compound, symmetry, system, theory, ΔEf [eV]
CaIn2HfO6, #146, "neutral In-site vacancy, In-rich conditions", ML-r²SCAN, 8.77
Ru2InB2, #119, "neutral In-site vacancy, In-rich conditions", ML-r²SCAN, 1.32